Estimates, from a fitted model

compound | ML-estimated Debye temperature [K]
Ba2YCu1.5Pd1.5O6.85: 367
SrCr2P2: 345
SrMnSi3: 399
Na19Zn4Mo3N3O18: 388
LaTaAsO: 280
Li2Cu3Si: 374
Fe0.61Rh1.39 (Pm-3m, cubic): 424
CsCu3Ru4O12: 440
Y3O: 313
Ge0.03Si0.97O2: 574
Ca3C8: 391
Ca0.44Sr0.56Pd3P: 225
Ir3C: 343
NdFeSbO0.93F0.07: 279
NaRuO3: 486
ScAl2Ge2: 361